ThSe₂(101) (Pnma) on GeTe(110) (Fm3̄m) / ML-r2SCAN+rVV10 (remark: this method failed a lab check) / work of interfacial separation 0.48 J/m2
Y₂Si₂O₇(110) (C2/m) on Co₂AlSi₂(112̄0) (P3̄m1) / ML-r2SCAN+rVV10 (remark: this method failed a lab check) / work of interfacial separation 1.20 J/m2
Na(110) (Im3̄m) on ZnGa₂Se₄(001) (I4̄), coincidence cell 2 / ML-r2SCAN+rVV10 (remark: this method failed a lab check) / work of interfacial separation 1.35 J/m2
PrScO₃(001) (Pnma) on TiS₂(0001) (P3̄m1) / ML-r2SCAN+rVV10 (remark: this method failed a lab check) / work of interfacial separation 0.50 J/m2